Os (0001) bonded to LaOBr (001) (matlockite structure) by ML-r2SCAN+rVV10 (remark: this method failed a lab check) -> work of interfacial separation per unit area 0.48 J m⁻²
Nb (110) bonded to GeO₂ (101) (rutile structure) by ML-r2SCAN+rVV10 (remark: this method failed a lab check) -> work of interfacial separation per unit area 3.98 J m⁻²
Fe (110) bonded to Al-terminated V₂AlC (0001) (211 MAX structure) by ML-r2SCAN+rVV10 (remark: this method failed a lab check) -> work of interfacial separation per unit area 4.13 J m⁻²
CuZn (110) bonded to AlN (112̄0) (wurtzite structure) by ML-r2SCAN+rVV10 (remark: this method failed a lab check) -> work of interfacial separation per unit area 1.60 J m⁻²